These calculated values have been blurred a little, so none is exact.

The binding energy Eb (neutral pair from neutral constituents, > 0 is attractive) that approximate HSE06 assigns to a Si-site vacancy neighboring a Mg dopant on a Si site in 4H-silicon carbide (remark: Mg_Si–v_Si(0) can rearrange into a lower defect; Mg_Si–v_Si can rearrange into a lower defect; v_Si can rearrange into a lower defect) is about 1.67 eV.
Evaluating the binding energy Eb (neutral pair from neutral constituents, > 0 is attractive) for an In dopant on a Zn site neighboring a Ga dopant on a Zn site in wurtzite zinc oxide (#186) with approximate HSE06 gives -1.04 eV.
Approximate HSE06 binding energy Eb (neutral pair from neutral constituents, > 0 is attractive) for a Si dopant on an Al site neighboring a Si dopant on an Al site in rhombohedral perovskite LAO: about -0.41 eV.
As for Ca on Zr's site next to Cl on O's site in monoclinic ZrO2 (P21/c) (remark: the host may rearrange around Ca_Zr(0)), the binding energy Eb (neutral pair from neutral constituents, > 0 is attractive) with approximate HSE06 comes out at about 4.8 eV.
If approximate HSE06 is used for an interstitial Li atom neighboring a Li dopant on a Ga site in wurtzite gallium nitride, the resulting binding energy Eb (neutral pair from neutral constituents, > 0 is attractive) is 3.8 eV.
The short answer is that the approximate HSE06 binding energy Eb (neutral pair from neutral constituents, > 0 is attractive) for a Si dopant on a B site neighboring a C dopant on a N site in zincblende boron nitride is 6.00 eV.
For the binding energy Eb (neutral pair from neutral constituents, > 0 is attractive) of a N dopant on an O site neighboring an Ag dopant on a Zn site in wurtzite zinc oxide (#186), approximate HSE06 yields 0.92 eV.
The approximate HSE06 functional places the binding energy Eb (neutral pair from neutral constituents, > 0 is attractive) for a Sn dopant on a Ga site neighboring a Li dopant on a Ga site in wurtzite gallium nitride (#186) at about 3.04 eV.
For the binding energy Eb (neutral pair from neutral constituents, > 0 is attractive) for an interstitial H atom neighboring a Sn-site vacancy in rutile tin dioxide (#136) (remark: the host may rearrange around v_Sn–H_i(0); v_Sn–H_i can rearrange into a lower defect; v_Sn(0) can rearrange into a lower defect; the host may rearrange around v_Sn(0); v_Sn can rearrange into a lower defect), the approximate HSE06 value is 3.5 eV.
The predicted binding energy Eb (neutral pair from neutral constituents, > 0 is attractive) for an O dopant on a C site neighboring a Mg dopant on a Si site in 4H-silicon carbide, using approximate HSE06, is about 6.1 eV.
Here the binding energy Eb (neutral pair from neutral constituents, > 0 is attractive) for an interstitial F atom neighboring a Ti dopant on a Hf site in m-hafnia (remark: the host may rearrange around Ti_Hf–F_i(0); Ti_Hf–F_i can rearrange into a lower defect; the host may rearrange around F_i(0); F_i can rearrange into a lower defect) is given by approximate HSE06 as 0.33 eV.
System: an In dopant on a Ga site neighboring a F dopant on a N site in wurtzite gallium nitride (#186); functional: approximate HSE06; binding energy Eb (neutral pair from neutral constituents, > 0 is attractive): about 0.9 eV.
